Estimates, from a fitted model

For each compound: ML-estimated volume per atom [Å³]; ML-estimated tensile modulus [GPa]; ML-estimated shear modulus [GPa]
Ga41Ti8 16.81 124 48.6
R-3 Ca0.01Mg0.99PbF6 14.01 46.3 22.5
NiBMo 10.28 385 150
Pnma PtMgLa 23.4 69 25.3
KZnAg5C2P2O6 15.12 60 22.9
PtSi19Se2Br4ClO4 22.3 57 22.9
La3CBBr3 24.7 63 24.3
N2H8TiOIn4 13.21 41.0 16.3
Mg7As6H4S24 21.3 41.0 15.9
NaMnO4 (sodium manganate(VII)) 14.11 29.1 11.9
LiNa2PO4 11.55 74 30.5
CuTi2Y2S2O14 12.50 108 41.6
Sc5Sb6Au4 22.4 99 36.9
Bi16Ce9Cl3 30.2 66 25.0
BaSbO2F 18.22 58 22.9
IrInDy 20.9 112 39.8